Surrogate-model predictions for real and hypothetical materials (not first-principles results).

At the ML-r2SCAN meta-GGA level, MnRhSi2 (P4/mmm) shows a R$_{min}$ at the reflectivity dip of 43.7 %.